# A fitted model's guesses for known or invented materials

We ran ML-DFT-r2SCAN on MnSiO4 (C2/m) and found that its CBM effective mass is 2.62 m_e.
We ran ML-DFT-r2SCAN on MgCr2Se4 (P2/m) and found that its CBM effective mass is 0.80 m_e.